Estimates for ideal, clean interfaces

| Crystal | Theory | Remark | Work of separation W_sep [J/m^2] |
|---|---|---|---|
| HfGeO₄(001) covered by SnSe(010) [Cmcm] | estimated r²SCAN+rVV10 | - | 0.3 |
| Y₂SiO₅(111̄) covered by SnSe(100) [Pnma] | estimated r²SCAN+rVV10 | - | 0.7 |
| RbSmSe₂(0001) covered by TaB₂(101̄1) | estimated r²SCAN+rVV10 | this method failed a lab check: work of separation | 0.3 |
| Na(100) covered by Ba₂Nb₅O₉(001) | estimated r²SCAN+rVV10 | - | 1.3 |
| InI(010) covered by cubic C(111) | estimated r²SCAN+rVV10 | - | 1.2 |
| Ta₂Ni(211) covered by Co₂MnSi(211) | estimated r²SCAN+rVV10 | - | 4.9 |
| Ti₂AlN(0001) covered by Ti(101̄1) | estimated r²SCAN+rVV10 | - | 4.6 |
| Pm-3m NdZn(100) on Fm-3m LuS(100) | estimated r²SCAN+rVV10 | - | 2 |
| MgGeN₂(010) covered by ZrGe₂(010) | estimated r²SCAN+rVV10 | this method failed a lab check: work of separation | 2.7 |
| I4/m Hf5Te4(100) on Im-3m Na(111) | estimated r²SCAN+rVV10 | - | 0.5 |
| AlInN₂(010) [wurtzite (10-10)] covered by CoSn(101̄0) | estimated r²SCAN+rVV10 | this method failed a lab check: work of separation | 2 |
| Hf₅Ge₃(101̄1) covered by SiTe₂(0001) | estimated r²SCAN+rVV10 | - | 2.4 |